Machine-learned estimates follow: all values approximate what the named method would give, and none is a calculation or measurement. Some random noise has been added.

The predicted neutral binding energy (referenced to the two isolated neutral defects, positive if pairing is favoured) for the 1NN complex of the Cu_i defect with O occupying one Si site in Si (Fd-3m), using estimated HSE06, is about 1.2 eV.
Within the estimated HSE06 approximation, the pair binding strength (energy by which the neutral pair lies below its separate neutral constituents) for the Zr_Si substitutional defect paired with an extra S atom between lattice sites at nearest-neighbour distance in silicon takes the value 2.2 eV.
In the estimated HSE06 description of germanium containing substitutional Nb and the Mo interstitial as nearest neighbours, the neutral complex binding energy is about 1.8 eV.
With estimated HSE06, the pair binding strength (energy by which the neutral pair lies below its separate neutral constituents) for the Hf_i defect paired with an interstitial S atom at nearest-neighbour distance in Ge is 1.1 eV.
If estimated HSE06 is used for silicon containing the Au interstitial attached to a dopant-vacancy complex of composition ZnV, the resulting interstitial trapping energy (energy before capture minus energy after, neutral charge states throughout) is about 5.12 eV.
In this work, the interstitial trapping energy (energy before capture minus energy after, neutral charge states throughout) for the defect in Si made by adding the Mn interstitial to a complex of one vacancy and one Bi on adjoining lattice sites at the estimated HSE06 level is 2.8 eV.
With exchange and correlation described by estimated HSE06, the binding energy for SiGe (F-43m) containing substitutional Y on the Ge site and Cu substituting for Si as nearest neighbours (remark: all defects neutral) is about 2.43 eV.
In estimated HSE06, the pair binding energy (neutral charge states, negative if unbound) associated with C occupying one Ge site and Ga at a site normally held by Ge in adjacent positions in the Ge (Fd-3m) lattice is 0.56 eV.
The estimated HSE06 prediction for the defect binding energy (pair and separate parts all uncharged, positive means bound) of the Y_Ge substitutional defect with an extra Ru atom between lattice sites as its nearest neighbour in SiGe is 2.62 eV.
The neutral-interstitial binding energy for a dopant-vacancy complex of composition B3V in Ge with interstitial Mo attached, according to estimated HSE06, is 4.7 eV.
For Pt substituting for Ge adjacent to a single Re atom replacing Ge in SiGe, ordered as zinc blende (the real alloy is random), the estimated HSE06 binding energy (drop in energy from two distant neutral defects to one neutral pair) is 0.7 eV.
The short answer is that the estimated HSE06 binding energy of the added interstitial for a complex of one vacancy and three Ga on adjoining lattice sites in Ge with the Mo_i defect attached (remark: all defects neutral) is about 2.8 eV.
The estimated HSE06 number for the binding energy (drop in energy from two distant neutral defects to one neutral pair) of the 1NN complex of Re at a site normally held by Ge with an extra Pd atom between lattice sites in SiGe, ordered as zinc blende (the real alloy is random) is 1.3 eV.
Entry for the nearest-neighbour configuration of substitutional Fe on the Ge site and the W_Ge substitutional defect in germanium (remark: all defects neutral): estimated HSE06 binding energy = 1.5 eV.
The estimated HSE06 data give the neutral-pair binding energy (positive when the pair is more stable than its separate neutral parts) for the first-neighbour pair formed by the Y-on-Si substitution and F at a site normally held by Si in SiGe, ordered as zinc blende (the real alloy is random) as 2.79 eV.
